Estimated by a model fitted to DFT

Rh(111) deposited on K₂SnCl₆(111) / surrogate r²SCAN+rVV10 (remark: this method failed a lab check: work of separation) / ideal work of separation (W_sep) 0.78 J/m2